Neural-network predictions for possibly hypothetical materials:

Calculations on ML WSSe (Se side down) on a titanium carbide (100) electrode with ML-r2SCAN+rVV10 yield an unrelaxed work of separation W_sep of 0.4 J/m^2. Calculations on ML gallium(II) sulfide on a graphite electrode with ML-r2SCAN+rVV10 yield an unrelaxed work of separation W_sep of 0.3 J/m^2. Calculations on ML WSSe (Se side down) on a nickel monoaluminide (110) electrode with ML-r2SCAN+rVV10 yield an unrelaxed work of separation W_sep of 0.5 J/m^2. Calculations on ML palladium diselenide on a PdBi2 electrode with ML-r2SCAN+rVV10 yield an unrelaxed work of separation W_sep of 0.4 J/m^2. Calculations on ML molybdenum disulfide on an antimony(01-12) electrode with ML-r2SCAN+rVV10 yield an unrelaxed work of separation W_sep of 0.4 J/m^2. With ML-r2SCAN+rVV10, we obtain for monolayer SnSe2 on NiSi2(111) an unrelaxed work of separation W_sep of 0.9 J/m^2. With ML-r2SCAN+rVV10, we obtain for ML palladium diselenide on a tungsten disilicide (110) electrode an unrelaxed work of separation W_sep of 2.4 J/m^2. With ML-r2SCAN+rVV10, we obtain for monolayer α-In2Se3 (octahedral In down) on graphite an unrelaxed work of separation W_sep of 0.3 J/m^2.